In place of calculations or measurements, all entries below give a machine-learned model's estimate of what the named method would yield. Some random noise has been added.

Based on ML-estimated r2SCAN, the interfacial dopant segregation energy for the NbAl3/Si(001) interface with Zn substituting for Si (remark: an idealized interface) is estimated at -1.6 eV.
Entry for an extra Co atom between lattice sites in the interfacial region of Nb3Ge (A15)/SiGe(110) (remark: an idealized interface): ML-estimated r2SCAN best-site segregation energy (interface minus semiconductor interior) = -2.6 eV.
For the pair binding energy (neutral charge states, negative if unbound) for P at a site normally held by O and a single Cu interstitial side by side in Y2O3, the ML-estimated HSE06 value is 4.6 eV.
If you need the defect binding energy (pair and separate parts all uncharged, positive means bound) for vanadium on a host lattice site directly beside As occupying one Ge site in germanium, ML-estimated HSE06 gives about 1.13 eV.
ML-estimated r2SCAN interface segregation energy for the P_Si substitutional defect in the interfacial region of ErAs/Si(001) (remark: an idealized interface): -0.91 eV.
The work of separation (relaxed separated slabs minus the joined interface, per unit area, with the impurity on its preferred side) that ML-estimated r2SCAN+rVV10 assigns to the Au(111)/SiC(110) (zinc blende structure) boundary decorated with Cl at 0.38 monolayer coverage (remark: this method failed its lab check) is about 0.5 J/m².
ML-estimated r2SCAN | an interface between YH2 (relaxed from COD 9009050) and Si(001) containing Sn occupying one Si site (remark: an idealized interface) | segregation energy (minimum dopant energy over interface sites minus its energy within the semiconductor) | about -0.4 eV
Using ML-estimated HSE06, we find that the binding energy for Mo at a site normally held by Ge and W at an interstitial site in adjacent positions in the germanium lattice (remark: all defects neutral) is 2.4 eV.
The predicted pair binding strength (energy by which the neutral pair lies below its separate neutral constituents) for interstitial H in the first coordination shell of the Mn_Ge substitutional defect in germanium, using ML-estimated HSE06, is 2.1 eV.
ML-estimated r2SCAN | the Au(111)-on-ReO3(110) (rhenium trioxide structure) interface carrying 1.3e15 atoms/cm² of Si (remark: not checked against measurements) | work of separation (relaxed separated slabs minus the joined interface, per unit area, with the impurity on its preferred side) | about 1.0 J/m²
For reference, the ML-estimated r2SCAN work of separation for the La(111)/Hf-ended HfB2(0001) (aluminium diboride structure) junction incorporating 10.5 C atoms per square nanometre (remark: not checked against measurements) is 4.0 J/m2.
Property: interstitial detachment energy (cost of moving the added interstitial far from the cluster, all species neutral); system: the defect in germanium made by adding an interstitial Hf atom to a vacancy decorated with four S on adjacent substitutional sites; ML-estimated HSE06 value: 2.8 eV.
In the case of a complex of the Mn_i defect and Al occupying one Si site at nearest-neighbour separation in SiGe, ordered as zinc blende (the real alloy is random), the neutral binding energy (referenced to the two isolated neutral defects, positive if pairing is favoured) from ML-estimated HSE06 is about 1.33 eV.
Next is the complex formed when an extra H atom between lattice sites joins the vacancy-dopant cluster Be3V in Ge, where ML-estimated HSE06 puts the attachment energy (one extra neutral interstitial joining a neutral cluster, positive if bound) at 2.20 eV.
